Approximate values from a learned model for real and hypothetical materials.

cubic CdIr2S4 [No. 227]; ML-r2SCAN + spin-orbit coupling; energy separation of the spin-split valence bands: 0.0 meV
monoclinic Sb3AsSe6(10-1) [No. 11], from the bulk band edges; ML-hybrid DFT (HSE06); CBM depth below vacuum: 4.5 eV
GeCl [P-3m1]; ML-r2SCAN shifted to the HSE06 gap + spin-orbit coupling; Δn(589 nm): 0.7
PdRh2B6 [Immm]; ML-DFT (r2SCAN) (remark: probably metallic, and in good metals electrons carry most of the heat); amorphous limit of the lattice thermal conductivity: 1.7 W/m-K
amorphous Si0.84Ca0.16O0.31N1.02; ML-r2SCAN+rVV10 (remark: a learned potential made the glass); mean number of nearest neighbours around a cation: 4.4
SrCuRh2 [Cmcm]; ML-DFT (r2SCAN); VLT (10 nm film): 26 %
In0.125Ga0.875As0.4375P0.5625/Ge interface, strained to Si (001); ML-HSE06 + spin-orbit coupling; predicted E_g(Ge): 0.51 eV
hexagonal CdNi5 [No. 191]; ML-DFT (r2SCAN); ratio of absorption cross-section to particle volume for a small sphere suspended in water at wavelengths of 700 to 1350 nm: 4.2 μm²/μm³
BaCaAlGeN [P21/m]; ML-DFT (r2SCAN); R_min at the reflectivity dip: 33 %
monoclinic Hg2BaPaSe4 [No. 10]; ML-r2SCAN+rVV10; m*_DOS,h: 6 m_e
Cu6ZnGa [P4/mmm]; ML-DFT (r2SCAN); cohesive energy E_c including the spin-orbit interaction: 3.5 eV atom⁻¹
cubic Be3CrN4 [No. 215]; ML-DFT (r2SCAN); slope of E_g versus pressure: 3 meV/GPa
FeAu2Al2 [I222]; ML-DFT (r2SCAN); magnetic moment: 0.00 μB/atom
trigonal Fr3Ag2PdF9 [No. 164]; ML-r2SCAN + spin-orbit coupling; spin splitting Δ_CB: 0 meV
YTi3Mn4 [R-3m]; ML-DFT (r2SCAN); single-crystal elastic constant C44: 37 GPa
orthorhombic BaCeO3(001)/monoclinic LuNbO4(110) junction; ML-r2SCAN+rVV10 with HSE06 band edges; CBO (BaCeO3 − LuNbO4): -0.9 eV